crystal; method; remark; Schottky barrier Φn [eV]
P63/mmc C(0001) on P63/mmc MgMoN2(0001); ML-r2SCAN+rVV10 with HSE06 band edges; this method failed a lab check; 1.48